# A fitted model's guesses for known or invented materials

ML-r2SCAN run on Sr3Rh4Ga4 (space group I-43m) finished: elastic constant C11 = 137 GPa
ML-r2SCAN+rVV10 and r2SCAN run on CdMnSe2 (space group Pna2_1) finished: elastic constant C11 = 75 GPa
ML-r2SCAN run on Sc4SbPd3 (space group P4/mmm) finished: elastic constant C11 = 150 GPa
ML-r2SCAN run on DyY2In3F18 (space group Pna2_1) finished: elastic constant C11 = 135 GPa
ML-r2SCAN run on Sr5Li10Pd9Au6 (space group F222) finished: elastic constant C11 = 99 GPa
ML-r2SCAN run on Zr5CuZn4 (space group P4/nmm) finished: elastic constant C11 = 148 GPa
ML-r2SCAN run on VReB4 (space group Immm) finished: elastic constant C11 = 630 GPa
ML-r2SCAN run on La3Ga2Sn4 (space group C2/m) finished: elastic constant C11 = 84 GPa
ML-r2SCAN run on PbTa2P2O6 (space group Pnnm) finished: elastic constant C11 = 201 GPa
ML-r2SCAN+rVV10 run on RbSnSe2S (space group P-1) finished: elastic constant C11 = 40 GPa
ML-r2SCAN run on Sr2InSn2 (space group C2/m) finished: elastic constant C11 = 57 GPa
ML-r2SCAN+U and HSE06 run on SrFeRuO6 (space group P312) finished: elastic constant C11 = 225 GPa